Estimates from a network trained on simulations for materials that may not exist (not first-principles results).

ordered Al₂CSe₀.₁₂₅S₀.₈₇₅ (112) surface in I4̄; an ML model of the study of adsorption in HSE06+D4 (starting from r²SCAN's structures); adsorption energy of OH by HSE06+D4: -1.43 eV
CuSc₅Se₄ in I4/m; ML-r2SCAN; bulk modulus: 81 GPa
La₃CdAlO₇ in P6₃; ML-r2SCAN; shear modulus: 48.0 GPa
a-Si₀.₇₆Sr₀.₁₄Ba₀.₁OxNy (N/(N+O) = 0.25); ML-r2SCAN (remark: a learned potential made the glass); static dielectric constant: 7.9
Sn₈SbZn₇ in F4̄3m; ML-r²SCAN+rVV10; bulk modulus: 54 GPa
Lu3MgRu2 in P4/mmm, Lu and Ru on each other's sites, charge: 0; ML-r2SCAN; energy to exchange two nearby atoms: 3.22 eV
CdCu2SnBi2Te7 in C2/c; ML-HSE06+D3; predicted band gap: 0.45 eV
ordered BeSnSb₁.₅P₀.₅ in C2, nitrogen substitutional on antimony (NSb); an ML model of the study of a defect (r²SCAN, against HSE06's band edges) (remark: further charges may be stable); defect's formation energy in mid-gap, under the growth that favours it: 3.19 eV